Predictions of a model fitted to DFT for real and hypothetical materials (not simulated directly)

crystal	functional	remark	electron barrier height [eV]
interface between Ti0.3Hf0.7O2 and Ge	ML-r2SCAN with hybrid band edges	a learned potential made the glass; this method failed a lab check	2.0
amorphous Ti0.6In0.4O1.8 on GaN	ML-r2SCAN with hybrid band edges	a learned potential made the glass; this method failed a lab check	0.4
interface between Hf0.8Si0.2O1.45N0.36 and InAs	ML-r2SCAN with hybrid band edges	a learned potential made the glass; this method failed a lab check	3.2
amorphous Al0.8Tm0.2O1.5 on GaN	ML-r2SCAN with hybrid band edges	a learned potential made the glass; this method failed a lab check; 4f levels left out	2.3
interface between Ti0.4Zr0.6O2 and InP	ML-r2SCAN with hybrid band edges	a learned potential made the glass; this method failed a lab check	1.6
amorphous Ga0.6Sm0.4O1.8N0.2 on GaN	ML-r2SCAN with hybrid band edges	a learned potential made the glass; this method failed a lab check; 4f levels left out	1.2
amorphous Si0.6Al0.4O0.72N0.72 on InGaAs2	ML-r2SCAN with hybrid band edges	a learned potential made the glass; this method failed a lab check	3.4
interface between Sc0.8In0.2O1.5 and monolayer MoS2	ML-r2SCAN with hybrid band edges	a learned potential made the glass; this method failed a lab check	2.1